{"formula": "Sr2ZnBiP", "sg": "P21/m", "case": "Pb atom occupying a Bi lattice site (Pb_Bi), in the growth that favours it most", "xc": "ML-r2SCAN+rVV10 with HSE06 band edges", "remark": "further charges may be stable", "formation energy with Fermi level at valence band top (charge -1) [eV]": 0.89}
{"formula": "ZnPdF6", "sg": "R-3", "case": "interstitial H, in the growth that favours it most", "xc": "ML-r2SCAN with HSE06 band edges", "remark": "further charges may be stable", "formation energy with Fermi level at valence band top (charge -1) [eV]": 4.91}